Task: estimate the ML-HSE06 hybrid DFT result for a (20-21)-oriented surface of PoS2 (P-3m1, trigonal) (from the bulk band edges).
Answer: valence band maximum below the vacuum level 5.94 eV

Q: What does ML-r2SCAN+rVV10 give for the Nb2O5(110)/Nb(110) interface (remark: this method failed a lab check)?
A: The work of separation is 2.45 J m-2.